Estimates, from a fitted model

Each compound, then its ML-estimated volume per atom [Å³]
Y4B2O9 is 12.57
Sr2Ti(IrO4)2 is 12.78
LiAsH2OF6 is 11.18
TlH9Br3N3 is 14.12
P21/c CaVPO6 is 11.96
Na4RuO4 is 13.50
H10AuClO6 is 9.82
Na7AlV4Cl2O12F4 is 14.74